Rough figures, taken from calculations and perturbed at random.

Approximate r2SCAN predicts the top of the highest hop in which the guest moves for Mn migration by the vacancy mechanism in Ir (Fm-3m, fcc, on Ir's site, paired with a vacancy of Ir) to be 0.78 eV.
Going by approximate HSE06, the binding energy (positive if they attract) (between neutral defects) for the Cl$_\text{O}$–Sn$_\text{Zn}$ center in zinc monoxide (ZnO) should be about -0.37 eV.
Checked the approximate HSE06 binding energy (positive if they attract) (between neutral defects) for the Li$_\text{Ga}$–S$_\text{O}$ center in monoclinic gallium sesquioxide and got 2.20 eV.
The approximate r2SCAN functional places the segregation energy per defect for a Σ3 (110) twist grain boundary in Mo with O at interstitial site 1 at -1.64 eV.
The work of separation for Ca(111) on Sc-terminated ScB$_2$(11$\bar{2}$1), according to approximate r2SCAN+rVV10, is 1.6 J/m².
What does approximate r2SCAN+rVV10 with HSE06 band edges give for the hole barrier from the lower sheet into the upper of monolayer MoSSe stacked on monolayer antimonene (remark: this method failed a lab check: barrier for holes)? 0.88 eV.
Turning to substitutional Zn on Ge or Si sites at the Ge/Si$_{0.25}$Ge$_{0.75}$(001) interface (0.79×10¹⁴ per cm²) (remark: the alloy is an ordered stand-in), the approximate r2SCAN segregation energy (from the interior of Ge) amounts to about 0.06 eV.
At the approximate r2SCAN level, the activation energy of diffusion for vacancy-assisted diffusion of substitutional Mg on Nb sites in columbium (Nb) is about 3.32 eV.
Approximate r2SCAN puts the segregation energy (from the interior of Ge) for interstitial Cu at the Ge/Si(111) interface (1.95×10¹⁴ per cm²) (remark: another sort of site lies lower) at about -0.6 eV.
The short answer is that the approximate r2SCAN vacancy formation energy for Sn migration by the vacancy mechanism in Nb (Im-3m, bcc, on Nb's site, paired with a vacancy of Nb) is 2.6 eV.
For the segregation energy (from the interior of Si) for Mg_Ge or Mg_Si at the Ge/Si(110) interface (1.59×10¹⁴ per cm²), the approximate HSE06 value is -1.12 eV.
The approximate r2SCAN (VASP, relaxed, k points: 4) result for the shift of the electron barrier of C_i in the film of the a-Ti$_{0.50}$Si$_{0.50}$/Si contact stack (site 2, coordination shell of 1 Ti, sample #4) is about 0.21 eV.
Evaluating the segregation energy (from the interior of Si0.5Ge0.5) for Te in place of Ge or Si at the interface of Si0.5Ge0.5 on Si(111) (0.65×10¹⁴ per cm²) (remark: the alloy is an ordered stand-in) with approximate r2SCAN gives 0.01 eV.
Estimated electron barrier from the first layer into the second for the GaSb$_{0.875}$As$_{0.125}$/Ga$_{0.5625}$Al$_{0.4375}$Sb heterojunction, strained to InAs (001) (approximate HSE06 + SOC): about 0.57 eV.
As for Ge diffusing interstitially in rhombohedral lanthanum aluminium oxide (+4 charge state), the migration barrier (along [1 2 -1]) with approximate HSE06 comes out at 1.6 eV.
For a system consisting of Sn diffusing interstitially in gallium monoarsenide (GaAs) (+2 charge state), the approximate r2SCAN migration barrier (in all three dimensions) is about 1.83 eV.
